Formula  Symmetry  Method  Electron effective mass in the ab plane [m0]
Rb2WOBr5  I4mm  ML-r2SCAN+U+rVV10  3.0
ThSrH6  R-3m  ML-r2SCAN  0.73
KMn2Hg2F7  R32  ML-r2SCAN  0.52
ZnCa2O4  I41/a  ML-r2SCAN+U  1.29
K4BeAs2  R-3m  ML-r2SCAN+rVV10  0.285
K2PbI4  I4/mmm  ML-r2SCAN+rVV10  0.188
Cs4RbKBi2  P-6m2  ML-r2SCAN+rVV10  0.175
K2LiBe2H7  P-421m  ML-r2SCAN  0.92
Cs2Sc2TeSe2S  R-3m  ML-r2SCAN+rVV10  0.53
AcB(PO4)2  P-3m1  ML-r2SCAN  0.60
AcSc(NbO4)2  P-3m1  ML-r2SCAN  1.08
ZrTiGa2Si2O12  P31c  ML-r2SCAN+U  7.5
AcLu(PO4)2  P-3m1  ML-r2SCAN  0.55
Sr3CdTa2O9  P-3m1  ML-r2SCAN  0.96
Cs2SrAgPoF10  I4/mcm  ML-r2SCAN  8.2
Ti5Mo4W4O22  R3m  ML-r2SCAN+U  11.1
NaInCl4  I41/a  ML-r2SCAN+rVV10  0.52
LaMgGeCl  R-3m  ML-r2SCAN+rVV10  0.48
Mg3CeCrS6  R-3c  ML-r2SCAN+rVV10  4.3
BaTc(PO4)2  R-3  ML-r2SCAN+U  12.7
Cs2RbSbTe4  I-42m  ML-r2SCAN+rVV10  0.53
RbCaScCl6  P312  ML-r2SCAN+U+rVV10  26.3
HgPb2Br6  R-3m  ML-r2SCAN+rVV10  0.45
Tl2NpCl6  P-31m  ML-r2SCAN+rVV10  22.9
Zn2YRh3O8  R3m  ML-r2SCAN  0.69
Na4HgAs2  R-3m  ML-r2SCAN+rVV10  0.37
BaTaNbO6  P3  ML-r2SCAN+rVV10  4.5
LiTlBr4  I41/a  ML-r2SCAN+rVV10  0.51
Ca6Ta2Zn4O15  P312  ML-r2SCAN  0.57
RbAgMoCl6  P312  ML-r2SCAN+U+rVV10  4.1
Ga2Po5  I4/m  ML-r2SCAN+rVV10  0.145
Pm2Ti2O5S2  I4/mmm  ML-r2SCAN  0.60